Estimates for ideal, clean interfaces

formula; theory; remark; work of separation [J/m²]
P6/mmm SrAg5(0001) on Pm-3m Ti3AlC(100); ML-r²SCAN+rVV10; -; 2.2
Ni(100) (Fm-3m)/W(111) (Pm-3n) interface; ML-r²SCAN+rVV10; -; 5
P42/mnm RuO2(110) on Pm-3m TiTc(110); ML-r²SCAN+rVV10; -; 4.5
TiTe2(0001) (P-3m1)/Ge(110) (Fd-3m) interface; ML-r²SCAN+rVV10; this method failed a lab check: work of separation; 0.5